{"compound": "LaCuOS(001) [P4/nmm] covered by Rh(111) [Fm-3m]", "method": "ML-r2SCAN+rVV10 with HSE06 band edges", "remark": "this method failed a lab check", "φBn [eV]": 1.98}
{"compound": "CaTe(100) [Fm-3m] covered by Fe2B(001) [I4/mcm]", "method": "ML-r2SCAN+rVV10 with HSE06 band edges", "remark": "this method failed a lab check", "φBn [eV]": 0.54}